All results below come from a machine-learned surrogate that estimates what the named method would give; none is a calculation or measurement. Some random noise has been added.

In the ML-estimated r2SCAN description of aluminum(111) on magnesium fluoride (110) with 6.3e14 B atoms per square centimetre where the two meet (remark: not checked against measurements), the relaxed film-substrate work of separation is 0.5 J m-2.
In the case of a layer of silver(111) on a substrate of Ta-terminated tantalum diboride (0001) with 3.5e14 N atoms per square centimetre sandwiched between them (remark: not checked against measurements), the work of adhesion (energy per area to part the interface into relaxed surfaces, leaving the impurity where the energy is lower) from ML-estimated r2SCAN is 1.7 J m-2.
Note that the ML-estimated r2SCAN+rVV10 relaxed separation work (lower of the values for leaving the impurity on the film or on the substrate) for the nickel monoaluminide (110)/cobalt disilicide (110) stack with S impurities at 1.3e15 cm⁻² between the layers (remark: this method has passed no lab check, and failed one on pairs that react) is 0.99 J m-2.
The ML-estimated r2SCAN+rVV10 data give the relaxed work of separation (cost per unit area of detaching the film, with the impurity on the more favourable face) for an interface holding 11.4 atoms/nm² of B between indium(101) and niobium disilicide (0001) (remark: this method has passed no lab check, and failed one on pairs that react) as 1.3 J m-2.
We consider a layer of osmium(0001) on a substrate of B-terminated niobium diboride (0001) with 1/4 ML of F sandwiched between them (remark: not checked against measurements), for which the ML-estimated r2SCAN separation energy per unit area (after relaxation, impurity kept on the side that minimizes the energy) is 0.8 J m-2.
Entry for an overlayer of palladium(111) on barium oxide (001) with C at a coverage of 2/3 ML at the buried interface (remark: this method failed a lab check: a work of adhesion's change between two substrates): ML-estimated r2SCAN+rVV10 work of separation after relaxation = about 1.89 J m-2.
For the tungsten(110)/palladium silicide (0001) interface with Al at a coverage of 0.45 ML (remark: not checked against measurements), the relaxed film-substrate work of separation at the ML-estimated r2SCAN level of theory is 3.73 J m-2.
For the nickel(001)/Pd-terminated PdCoO2(0001) interface with 10.4 atoms/nm² of S (remark: this method has passed no lab check, and failed one on pairs that react), the ML-estimated r2SCAN+rVV10 relaxed work of separation is 3.3 J m-2.
The value we adopt for the ML-estimated r2SCAN relaxed separation energy per unit area of the CuPd(110)/vanadium nitride (001) interface with 13.3 B atoms per square nanometre (remark: not checked against measurements) is about 1.5 J m-2.
The relaxed separation work (lower of the values for leaving the impurity on the film or on the substrate) for the iridium(111)/molybdenum diboride (10-14) interface with 11.4 atoms/nm² of Al (remark: this method has passed no lab check, and failed one on pairs that react), according to ML-estimated r2SCAN+rVV10, is 3.4 J m-2.
When nickel(001) in contact with polar orthorhombic hafnia-structured zirconia(100) across an interface containing 7.8 B atoms per square nanometre (remark: not checked against measurements) is treated with ML-estimated r2SCAN, the relaxed work of separation is 1.4 J m-2.
For the relaxed work of separation (cost per unit area of detaching the film, with the impurity on the more favourable face) for the tungsten(110)-on-niobium monoxide (110) interface carrying Cl at 14.0 atoms per nm² (remark: not checked against measurements), the ML-estimated r2SCAN value is about 1.60 J m-2.
For the rhodium(111)/rutile-structured titanium dioxide (110) interface with Cl at a coverage of 0.17 ML (remark: not checked against measurements), ML-estimated r2SCAN gives the relaxed separation energy per unit area as 0.4 J m-2.
For the tin(100)/aluminum fluoride (11-20) interface with H at a dose of 2.9e14 cm^-2 (remark: not checked against measurements), we find the ML-estimated r2SCAN work of adhesion (energy per area to part the interface into relaxed surfaces, leaving the impurity where the energy is lower) to be 0.17 J m-2.
At the ML-estimated r2SCAN+rVV10 level, the interfacial work of separation for the niobium(110)-on-YLF(101) interface carrying 4.4 atoms of Al per square nanometre (remark: this method failed a lab check: a work of adhesion's change between two substrates) is about 0.48 J m-2.
We consider titanium(0001) bonded to zinc fluoride (100) with 11.0 Mg atoms per square nanometre in between (remark: not checked against measurements), for which the ML-estimated r2SCAN relaxed interfacial work of separation is about 1.64 J m-2.
We report the ML-estimated r2SCAN relaxed separation work (lower of the values for leaving the impurity on the film or on the substrate) for bismuth(0001) on rutile-structured silica(110) with 7.9e14 atoms/cm² of N trapped beneath the film (remark: not checked against measurements) as 0.1 J m-2.
